Compound; Space group; System; Theory; Remark; Result
Tm3GaS6; No. 36; vacant gallium site, at the defect's most favorable μ limit; ML-r²SCAN with HSE06 band edges; further charges may be stable; formation energy with Fermi level in mid gap 1.72 eV
La2CdO2Se2; No. 115; arsenic-on-selenium substitution; an ML model of the study of a defect (r²SCAN, against HSE06's band edges); further charges may be stable; defect's formation energy in mid-gap, under the growth that favours it 0.69 eV
Sn2MoO7; No. 2; vacant tin site, at the defect's most favorable μ limit; ML-r²SCAN with HSE06 band edges; further charges may be stable; formation energy with Fermi level in mid gap 6.40 eV
Mg2In4Se3S5; No. 8; hydrogen in an interstitial position; an ML model of the study of a defect (r²SCAN+rVV10, against HSE06's band edges); further charges may be stable; defect's formation energy in mid-gap, under the growth that favours it 0.59 eV
wurtzite-derived Mg2PN3; -; manganese-on-magnesium substitution, at the defect's most favorable μ limit; ML-r²SCAN with HSE06 band edges; further charges may be stable; formation energy with Fermi level in mid gap 0.51 eV
NaLi2AlS3; No. 62; fluorine-on-sulfur substitution; an ML model of the study of a defect (r²SCAN, against HSE06's band edges); further charges may be stable; defect's formation energy in mid-gap, under the growth that favours it 0.89 eV
Cs4YSnAs4Se18; P21; Cs on Sn's site, in the growth that favours it most; ML-r²SCAN+rVV10 with HSE06 band edges; further charges may be stable; formation energy with Fermi level in mid gap 1.95 eV
HfTiO4 (hafnium titanate); No. 119; nitrogen-on-oxygen substitution, at the defect's most favorable μ limit; ML-r²SCAN with HSE06 band edges; further charges may be stable; formation energy with Fermi level in mid gap 2.36 eV
KTmO2; R-3m; K on Tm's site, in the growth that favours it most; ML-r²SCAN with HSE06 band edges; further charges may be stable; formation energy with Fermi level in mid gap -0.35 eV
Zn2OSe; I-42d; N on Se's site, in the growth that favours it most; ML-r²SCAN with HSE06 band edges; further charges may be stable; formation energy with Fermi level in mid gap 2.17 eV
CrAlP; No. 107; nitrogen-on-phosphorus substitution, at the defect's most favorable μ limit; ML-r²SCAN with HSE06 band edges; further charges may be stable; formation energy with Fermi level in mid gap 3.63 eV
Sr2SiO4 (strontium orthosilicate); No. 14; fluorine-on-oxygen substitution, at the defect's most favorable μ limit; ML-r²SCAN with HSE06 band edges; further charges may be stable; formation energy with Fermi level in mid gap 0.24 eV
Ag2CdSiTe4; No. 121; samarium-on-cadmium substitution, at the defect's most favorable μ limit; ML-r²SCAN+rVV10 with HSE06 band edges; further charges may be stable; formation energy with Fermi level in mid gap 1.63 eV
Cs2LiInAs2; P4bm; Li on In's site, in the growth that favours it most; ML-r²SCAN+rVV10 with HSE06 band edges; further charges may be stable; formation energy with Fermi level in mid gap 0.51 eV
BiRhS; No. 198; chlorine-on-sulfur substitution, at the defect's most favorable μ limit; ML-r²SCAN with HSE06 band edges; further charges may be stable; formation energy with Fermi level in mid gap 0.68 eV
LiTa3O8; No. 63; magnesium-on-lithium substitution, at the defect's most favorable μ limit; ML-r²SCAN with HSE06 band edges; further charges may be stable; formation energy with Fermi level in mid gap -1.49 eV